Learned estimates of DFT results for real and hypothetical materials (not simulated directly)

| Compound | Method | Remark | Gate electrode EWF [eV] |
|---|---|---|---|
| amorphous Al2O3 covered by Hf3Si | ML-r²SCAN | a learned potential made the glass; this method failed a lab check | 3.7 |